{"compound": "Ca4N2HBr", "space_group": "R-3m", "method": "ML-DFT (r2SCAN)", "shear modulus [GPa]": 41.0}
{"compound": "Mg3AgZn", "space_group": "Pmmn", "method": "ML-DFT (r2SCAN)", "intrinsic resistivity at 300 K [μΩ-cm]": 6.7}
{"compound": "LiAg3RuSe12Br10", "space_group": "R3", "method": "ML-r2SCAN+U", "formation energy per atom [eV atom⁻¹]": -0.35}
{"compound": "L12 CoPt3", "system": "neutral platinum-site vacancy (V_Pt), μ_Pt at the Pt-rich limit", "method": "ML-DFT (r2SCAN)", "formation enthalpy [eV]": 1.43}
{"compound": "a-HfO2-La2O3-Sc2O3-Lu2O3 (14.1 mol% La2O3, 11.5 mol% Sc2O3 and 2.6 mol% Lu2O3, balance HfO2)", "method": "ML-r2SCAN+rVV10", "remark": "a learned potential made the glass", "volumetric mass density [g/cc]": 7.80}
{"compound": "In7ScSb8", "space_group": "F-43m", "system": "neutral antimony-site vacancy (V_Sb), μ_Sb at the Sb-rich limit", "method": "ML-DFT (r2SCAN)", "formation enthalpy [eV]": 2.48}
{"compound": "Al0.875Ga0.125As0.1875P0.8125/Si1−xSnx (x = 0.09375) heterostructure, coherently strained to (110)-oriented Si0.75Ge0.25", "method": "ML-HSE06 with spin–orbit coupling", "remark": "this method failed a lab check", "CBM of Si0.90625Sn0.09375 relative to Al0.875Ga0.125As0.1875P0.8125 [eV]": -0.18}
{"compound": "ordered CaZn0.5Cd0.5Te2", "space_group": "C2/m", "method": "ML-r2SCAN+rVV10", "formation energy per atom [eV atom⁻¹]": -1.10}
{"compound": "film of ZnMo on a-HfO2", "method": "ML-DFT (r2SCAN)", "remark": "a learned potential made the glass", "ideal work of separation with unrelaxed surfaces [J m⁻²]": 1.20}
{"compound": "amorphous Al82B18 oxide", "method": "ML-r2SCAN with HSE06's shift", "remark": "a learned potential made the glass; this method failed a lab check", "estimated Tauc gap [eV]": 5.90}
{"compound": "CuLuO2(OH)2", "space_group": "C2/m", "system": "(100) surface", "method": "ML-r2SCAN+rVV10", "ionization potential (IP) [eV]": 4.76}
{"compound": "GdLuH2Se2", "space_group": "P-6m2", "method": "ML-DFT (r2SCAN)", "electron band mass [m₀]": 0.71}
{"compound": "BaSn0.5Ti0.5O3/Ba0.5Sr0.5HfO3 on PrScO3(001)", "method": "an ML model of a dielectric-dependent hybrid with spin–orbit coupling", "remark": "this method failed a lab check", "CBM of Ba0.5Sr0.5HfO3 relative to BaSn0.5Ti0.5O3 [eV]": 0.98}
{"compound": "amorphous Zn60W28Ge7Ga5 oxide", "method": "ML-DFT (r2SCAN)", "remark": "a learned potential made the glass", "DC dielectric constant": 11.9}
{"compound": "C16H14CaO8", "space_group": "C2/c", "method": "ML-r2SCAN+rVV10", "electron band mass [m₀]": 7.2}
{"compound": "La6GeP2S3", "space_group": "Pm", "method": "ML-hybrid DFT (HSE06)", "estimated E_gap [eV]": 0.00}
{"compound": "a-Lu0.52Nb0.36Si0.12OxNy (N/(N+O) = 0.56)", "method": "ML-r2SCAN+rVV10", "remark": "a learned potential made the glass", "Young modulus [GPa]": 130}
{"compound": "Im-3m Fe (100)/Pm-3m LaAlO3 (110) interface", "method": "ML-r2SCAN+rVV10", "remark": "this method failed a lab check", "work of separation W_sep [J m⁻²]": 1.50}
{"compound": "bilayer VRuSe4", "method": "ML-r2SCAN+rVV10", "remark": "this method failed a lab check", "ideal work of separation [J m⁻²]": 0.376}
{"compound": "ordered Ni4Zn3Sn0.5Ge0.5", "space_group": "P21/c", "method": "ML-DFT (r2SCAN)", "estimated E_gap [eV]": 0.00}
{"compound": "Sc3V2Rh6", "space_group": "Pmmn", "system": "(001) surface", "method": "ML-DFT (r2SCAN)", "vacuum work function [eV]": 3.87}
{"compound": "ScV4Zn2In4Rh", "space_group": "I4/mmm", "method": "ML-DFT (r2SCAN)", "shear modulus [GPa]": 54}
{"compound": "TiCa2Ni3O8", "space_group": "R3m", "method": "ML-r2SCAN+U and HSE06", "ε_s": 13.9}
{"compound": "Cs2WO2F4", "space_group": "C2/c", "method": "ML-DFT (r2SCAN)", "electron band mass [m₀]": 15.7}